compound  space group  system  method  result
In₀.₈₁₂₅Ga₀.₁₈₇₅As₀.₆₈₇₅P₀.₃₁₂₅/MgS₀.₅₆₂₅Se₀.₁₂₅Te₀.₃₁₂₅ heterojunction, coherently strained to (001)-oriented InP  -  -  ML-HSE06 + SOC  estimated second layer's gap 2.84 eV
MnZr₃N  Cmcm, #63  -  ML-DFT (r2SCAN)  elastic constant (C33) 234 GPa
CuSr₂Si₃  P6/mmm, #191  -  ML-DFT (r2SCAN)  lowest plasmon 13.0 eV
HgZnSc  P6₃/mmc, #194  -  ML-DFT (r2SCAN)  elastic constant (C12) 68 GPa
PtCs₂F₆  P321, #150  -  ML-DFT (r2SCAN)  isochoric specific heat at 298 K 0.335 J/(g K)
TlRaAgF₆  C2/c, #15  -  ML-r²SCAN+U  vibrational free energy (100 K) 27.5 meV/atom
Zn₃Al₂Ba₂SbP₂N₅  C2/c, #15  -  ML-r²SCAN+rVV10  bulk over shear modulus 1.69
Ru₁₂SnCu₅Sc₂  P4/mbm, #127  -  ML-DFT (r2SCAN)  reflectance (650 nm) 68.6 %
Sc2Ni2Rh  P4/mbm  -  ML-DFT (r2SCAN)  transverse sound speed 2.62 km/s
Al₂BaTe₂S₂(011) slab  Cccm, #66  from the bulk band edges  ML-hybrid DFT (HSE06)  electron affinity 3.18 eV
MgBON  P2₁/c, #14  at 300 K  ML-DFT (r2SCAN)  lattice thermal diffusivity 5.5 mm²/s
GaKSbH  R3m, #160  -  ML-r²SCAN+rVV10  estimated band gap with spin-orbit coupling 1.17 eV
Ba2Sc2Se5  Pnna  (001) surface  ML-DFT (r2SCAN)  estimated gap at face 1.54 eV
MoY₂LaBa₃O₉F₃  I4/mmm, #139  -  ML-DFT (r2SCAN)  estimated least direct gap slope with log volume 0.45 eV
In₆IrLa  P4/mmm, #123  -  ML-DFT (r2SCAN)  daylight through a 10 nm film 18.5 %
Ir₂K₂GeO₆  C2/m, #12  -  ML-DFT (r2SCAN)  distance to the next conduction band 0.36 eV